Machine-learning estimates, not calculations

According to ML-HSE06 hybrid DFT, the Fe–Si complex (Fe_i–Si_C) in 4H-carborundum (P63mc, No. 186) has a binding energy of the complex (EF at midgap, positive if bound) of 0.55 eV.

At the ML-predicted HSE06 hybrid DFT level, the F–Nb complex (F_i–Nb_Hf) in monoclinic hafnium dioxide shows a binding energy of the complex (neutral defects, positive if bound) of 2.83 eV.

According to estimated HSE06 hybrid DFT, the Al–Al complex (Al_Si–Al_Si) in β-trisilicon tetranitride (P63/m, No. 176) has a binding energy of the complex ((Al_Si-Al_Si)^{-2} formed from Al_Si^{-1} + Al_Si^{-1}, positive if bound) of -0.75 eV.

According to estimated HSE06 hybrid DFT, the Sr–Cd complex (Sr_Hf–Cd_Hf) in ordered Hf0.5Zr0.5O2 (Pc, No. 7) (ordered alloy) has a binding energy of the complex (EF at the CBM, positive if bound) of -0.53 eV.